Approximate values: calculated results with some random noise added.

Our approximate r2SCAN meta-GGA estimate of the upper bound on the migration barrier (in all three dimensions) for migration of the F_O–V_O pair in wurtzite beryllium oxide (q=+1) (remark: At the highest saddle the closed shell isn't the lowest electronic state) is 5.35 eV.
The predicted upper bound on the migration barrier (in all three dimensions) for diffusion of interstitial tin in wurtzite zinc oxide (q=+2), using approximate r2SCAN meta-GGA, is 1.0 eV.
The upper bound on the migration barrier (in all three dimensions) that approximate r2SCAN meta-GGA assigns to diffusion of interstitial carbon in monoclinic zirconia (q=-2) is 2.1 eV.
Density functional theory with approximate r2SCAN meta-GGA puts the upper bound on the migration barrier (in all three dimensions) for diffusion of interstitial platinum in ordered ferroelectric HZO (q=0) at 1.38 eV.
As for diffusion of interstitial iron in α-quartz silica (q=+1, unpaired electrons: 3), the upper bound on the migration barrier (in all three dimensions) with approximate r2SCAN meta-GGA comes out at 1.0 eV.
The approximate r2SCAN meta-GGA value of the upper bound on the migration barrier (within the (0 0 1) plane) for migration of the Mg_Al–V_Al pair in θ-alumina (q=-4) is about 2.7 eV.
The approximate r2SCAN meta-GGA number for the upper bound on the migration barrier (in all three dimensions) of diffusion of interstitial fluorine in rutile titanium dioxide (q=+1) (remark: At the highest saddle the closed shell isn't the lowest electronic state) is 2.27 eV.
The upper bound on the migration barrier (in all three dimensions) obtained with approximate r2SCAN meta-GGA for diffusion of interstitial platinum in rhombohedral yttrium oxyfluoride (q=0) is about 1.93 eV.
Note on Br migration by the interstitial mechanism in La2O3 (P-3m1, hexagonal, charge -1): upper bound on the migration barrier (in all three dimensions) with approximate r2SCAN meta-GGA is about 2.52 eV.
Going by approximate r2SCAN meta-GGA, the upper bound on the migration barrier (within the (1 0 0) plane) for diffusion of interstitial hafnium in β-gallium oxide (q=+4) (remark: In r2SCAN a form with the displaced host atom further from the guest, or the host further rearranged, lies up to 0.4 eV below the lowest compact form) should be 2.03 eV.
Approximate r2SCAN meta-GGA | diffusion of interstitial iron in rutile germanium dioxide (q=+2) (remark: At the highest saddle the closed shell isn't the lowest electronic state; If the spin changes on the way, to 4 unpaired electrons, the barrier in r2SCAN could be as low as 0.62 eV; If the spin changes on the way, to 2 unpaired electrons, the barrier in r2SCAN in the smaller cell could be as low as 1.18 eV) | upper bound on the migration barrier (in all three dimensions) | 3.2 eV
[approximate r2SCAN meta-GGA] The upper bound on the migration barrier (within the (0 0 1) plane) for diffusion of interstitial aluminum in ordered crystalline IGZO (q=+3) (remark: r2SCAN's barrier changed by +0.46 eV from the smaller supercell to the larger, so it may not be converged in the cell's size; In r2SCAN a form with the displaced host atom further from the guest, or the host further rearranged, lies up to 0.2 eV below the lowest compact form) is about 2.42 eV.
With approximate r2SCAN meta-GGA, the upper bound on the migration barrier (within the (2 0 1) plane) for diffusion of interstitial lanthanum in β-gallium oxide (q=+3) (remark: r2SCAN's barrier changed by +0.32 eV from the smaller supercell to the larger, so it may not be converged in the cell's size; In r2SCAN a form with the displaced host atom further from the guest, or the host further rearranged, lies up to 0.8 eV below the lowest compact form; The r2SCAN search in 90 sites also met a path whose top is at only about 1.1 eV) is about 2.6 eV.
When diffusion of interstitial manganese in hexagonal lanthanum oxide (q=+3, unpaired electrons: 4) (remark: The lowest form's or the saddle's largest moves, in the smaller cell and then in HSE06, add up to over 0.8 Å, so HSE06's value is less sure) is treated with approximate r2SCAN meta-GGA, the upper bound on the migration barrier (in all three dimensions) is 2.57 eV.
For diffusion of interstitial beryllium in θ-alumina (q=+2), the approximate r2SCAN meta-GGA upper bound on the migration barrier (in all three dimensions) is 1.18 eV.
[approximate r2SCAN meta-GGA] The upper bound on the migration barrier (within the (0 1 0) plane) for Si migration by the interstitial mechanism in HfZrO4 (Pc, ordered ferroelectric, charge +4) is about 2.37 eV.
Applied to diffusion of interstitial copper in rhombohedral lithium tantalate (q=+1), approximate r2SCAN meta-GGA gives the upper bound on the migration barrier (in all three dimensions) as about 1.21 eV.
